Q: What does ML-r2SCAN give for Mo2Ni3Rh3 [Pm, no. 6]?
A: The volume scaling exponent of the magnetic moment is 7.8.

Task: estimate the ML-r²SCAN+U result for Y3Ag3Ge3Ru2SO21 [P21/m].
Answer: volume scaling exponent of the magnetic moment 0.2

Q: What does ML-r2SCAN give for Fe3PdZn2 [Pmc21, no. 26]?
A: The volume scaling exponent of the magnetic moment is 0.5.

Q: What does ML-r2SCAN give for CeCu2P2 [R3m, no. 160]?
A: The volume scaling exponent of the magnetic moment is 1.8.

Task: estimate the ML-r2SCAN result for GdCu [Pm-3m, no. 221].
Answer: volume scaling exponent of the magnetic moment 0.0

Q: What does ML-r2SCAN give for Sr4DyErRe2O12 [Fmm2, no. 42] (remark: 4f moments left out)?
A: The volume scaling exponent of the magnetic moment is 0.3.

Q: What does ML-r²SCAN+U+rVV10 give for SrNi2AgF7 [C2/c, no. 15]?
A: The volume scaling exponent of the magnetic moment is 0.0.

Q: What does ML-r2SCAN give for NdTi12Cu3O8 [P31m, no. 157] (remark: 4f moments left out)?
A: The volume scaling exponent of the magnetic moment is 4.2.

Q: What does ML-r2SCAN give for Sc4NiCa3 [P4/mmm, no. 123]?
A: The volume scaling exponent of the magnetic moment is 0.3.

Q: What does ML-r²SCAN+U+rVV10 give for C3H9Cl3MnN2O2 [Pca21]?
A: The volume scaling exponent of the magnetic moment is 0.0.

Task: estimate the ML-r2SCAN result for Yb3Fe2Sb3P [I4/mmm, no. 139].
Answer: volume scaling exponent of the magnetic moment 0.5

Q: What does ML-r²SCAN+U give for VAlBiO6 [P-31c, no. 163]?
A: The volume scaling exponent of the magnetic moment is 1.1.

Q: What does ML-r²SCAN+U+rVV10 give for Sr2H14CuF8N2O4Mn2 [P-1]?
A: The volume scaling exponent of the magnetic moment is 0.0.

Task: estimate the ML-r2SCAN result for BaCo2Ge2 [I4/mmm, no. 139].
Answer: volume scaling exponent of the magnetic moment 2.3

Q: What does ML-r2SCAN give for Ag2Cu3SnF12 [P21/c, no. 14]?
A: The volume scaling exponent of the magnetic moment is 0.0.

Q: What does ML-r2SCAN give for BaCa3Sc4Mn2Se3S9 [P21/c, no. 14]?
A: The volume scaling exponent of the magnetic moment is 0.1.

Q: What does ML-r²SCAN+U give for HgZn2MnF8 [I-4, no. 82]?
A: The volume scaling exponent of the magnetic moment is 0.0.

Q: What does ML-r2SCAN give for TaMnCrSb [F-43m, no. 216]?
A: The volume scaling exponent of the magnetic moment is 2.0.

Task: estimate the ML-r2SCAN result for Ti4CoNiAs2 [Pnma, no. 62].
Answer: volume scaling exponent of the magnetic moment 6.4

Task: estimate the ML-r2SCAN result for CaNiAl4 [Cmcm, no. 63].
Answer: volume scaling exponent of the magnetic moment 1.5

Q: What does ML-r²SCAN+U+rVV10 give for ZnFe2I4Cl4 [F-43m, no. 216]?
A: The volume scaling exponent of the magnetic moment is 0.1.

Q: What does ML-r2SCAN give for Yb2Pd3Ru [R-3m]?
A: The volume scaling exponent of the magnetic moment is 0.7.

Q: What does ML-r2SCAN give for Mn2Fe21Co [Cmmm, no. 65]?
A: The volume scaling exponent of the magnetic moment is 0.6.

Q: What does ML-r²SCAN+rVV10 give for Cu2V7S12 [P-1, no. 2]?
A: The volume scaling exponent of the magnetic moment is 0.5.